Rough figures, taken from calculations and perturbed at random

We ran approximate HSE06 on the Cd_Ga-F_i pair in wurtzite GaN [P63mc] (remark: Cd_Ga–F_i can rearrange into a lower defect; F_i can rearrange into a lower defect) and found that its binding energy (Fermi level at the conduction band's bottom) is -0.08 eV. When the C_i-H_i complex in c-Si is calculated with approximate HSE06, the binding energy at E_F = mid-gap is 2.31 eV.